Cmcm Zr3AlN(001) on F-43m BeSe(110) by ML-r2SCAN+rVV10 with HSE06 band edges (remark: this method failed a lab check) -> electron barrier 1.1 eV
YZr₅ (Cmmm, No. 65), (111) surface plane by ML-r2SCAN -> work function 3.4 eV
YSbS₄ (P4/nbm, No. 125) by ML-HSE06 -> estimated band gap 1.3 eV
Ga in contact with AlGaAs₂(110) by ML-r2SCAN -> interface energy 0.7 J/m²
Al2Si2O7 (C2/c), Mg on Al's site by ML-DD-RSH-CAM (remark: further charges may be stable) -> transition level above valence band (0/-1) 3.1 eV
LuMo on amorphous HfO2 with 2 O/nm² between them by ML-r2SCAN (remark: a learned potential made the glass) -> unrelaxed work of separation 3.8 J/m²
FeGa₂ (P4/mmm, No. 123), neutral Ga vacancy defect, Ga-rich by ML-r2SCAN -> defect formation energy 1.7 eV
Cd₅Ag₃ (I4/mcm, No. 140), (110) surface plane by ML-r2SCAN -> surface energy 0.7 J/m²
a-Si₀.₇Al₀.₃O₀.₇₄N₀.₇₄/GaN gate stack by ML-r2SCAN with hybrid band edges (remark: a learned potential made the glass; this method failed a lab check) -> electron barrier 2.8 eV
Cd13Te2Se10S (P21/c) by ML-r2SCAN+rVV10 -> hole mass 0.8 m_e
Pd₄AuZn₃ (P4/mmm, No. 123), (102) surface plane by ML-r2SCAN -> work function 4.7 eV
Ba₂SiTe₄ (P2₁, No. 4) by ML-r2SCAN -> bulk modulus 22 GPa
Gd₃InO₆ (Ia3̄, No. 206), (332) surface plane, from the bulk band edges by ML-r2SCAN -> ionization potential 5.4 eV
Li2CaP2 (I4/mmm), P and Ca on each other's sites, charge: 0 by ML-r2SCAN -> energy to exchange two nearby atoms 5.0 eV
Hg0.0625Zn0.9375S0.875Se0.125/ZnS on Hg0.125Zn0.875S(001) by ML-HSE06 with spin–orbit coupling (remark: this method failed a lab check) -> electron barrier from the first layer into the second 0.3 eV
ZnB2F8 (I422) by ML-r2SCAN -> static permittivity 4.3
Mo(110)–single-layer GeSe interface by ML-r2SCAN+rVV10 with HSE06 band edges (remark: this method failed a lab check) -> electron barrier 1.0 eV
Mn₃Sn₂Si (P6/mmm, No. 191), (101̄0) surface plane by ML-r2SCAN -> work function 4.3 eV
Ra5Si3 (C2/m) by ML-r2SCAN+rVV10 -> estimated band gap 0.0 eV
InP/In0.4375Al0.5625As on GaAs(001) by ML-HSE06 with spin–orbit coupling (remark: this method failed a lab check) -> hole barrier from the first layer into the second -0.2 eV
Zn₄SeS₃ (Pmn2₁, No. 31) by ML-r2SCAN -> static permittivity 9
Cu₂SiTeP₂ (Cmc2₁, No. 36) by ML-HSE06+D3 -> estimated band gap 0.0 eV
ThCu₅Te (Pnma, No. 62), (201) surface plane by ML-r2SCAN+rVV10 -> work function 3.9 eV
RbBeH₃ (P2₁/c, No. 14) by ML-r2SCAN -> static permittivity 5.8